1. ScCo4Ga8 [I4/mmm]: ML-DFT-r2SCAN elastic constant (C33) 236 GPa
2. tetragonal ThPd5Au2 [I4/mmm]: ML-DFT-r2SCAN elastic constant (C33) 193 GPa
3. hexagonal Y3CoIn3Sn2 [P-62m]: ML-DFT-r2SCAN elastic constant (C33) 136 GPa
4. monoclinic Y3Au2In4 [C2/m]: ML-DFT-r2SCAN elastic constant (C33) 123 GPa